Estimated by a model fitted to DFT

Formula  Theory  Remark  Ideal work of separation [J/m²]
Pm-3m SrTl(110) on Pnma NiSi(001)  ML-r²SCAN+rVV10  -  2
cubic SrTl(110)/orthorhombic Al2TiO5(010) interface  ML-r²SCAN+rVV10  this method failed a lab check: work of separation  1.13